Estimates, from a fitted model

Columns: ML-estimated hardness [GPa]; ML-estimated bulk modulus K [GPa]
Ti₂Al₀.₇₄Sn₀.₂₆C (P6₃/mmc, No. 194): 5.5 144
TmFe₄In₈: 3.76 87
ErZn₁₂Ni₉W₃: 6.6 156
Mn₃Sb₂: 1.65 43.3
Mo4Al8Pt2: 8.4 178
Cu4Ge4Ta3: 5.1 157
GdSi₂ (I4/mmm, No. 139): 4.27 91
Nb₄SiZn: 12.1 183
Sc₂Ni₄SiRh₂: 7.7 174
AlMo₂NbC₂: 5.4 226
Ta₂Ga₆N₂O₁₁: 11.1 169
CaPb₂O₂F₂: 2.57 38.6
SrLi₂Mg₂Sn₂: 2.24 36.4
HfMn₂Si₂: 9.0 156
BaAu₆: 1.75 96
Ca0.931Au0.2061Mg1.8549Al0.008: 2.11 33.9
Pt5.05Au0.95: 1.25 263
Zr₁.₆₈Ni₂Sn₁.₃₂: 7.8 144
Yb₂.₄Sc₀.₆OsC₄: 12.7 152
Fm-3m HfFe2Sn: 6.8 154
Im-3m TaTiRu: 6.5 209
As₀.₉P₀.₁: 2.23 37.8
CaNb3In3: 3.76 99
Y(BW)₂: 16.0 200
Na₂AgSnSe₄: 1.03 25.6
C2/c NbAs4: 6.1 110
ScCo₃C: 7.2 183
ScB₀.₂₇Rh₃C₀.₇₃: 6.0 223
Y₂(CoPt)₅: 4.49 171
Mn₂.₅₂₇Fe₀.₁₃₃Rh₅B₂: 6.3 216
Sm₂Al₂CoGe₆C₂: 6.4 107
Na₂YRuPt₆O₁₀: 8.2 180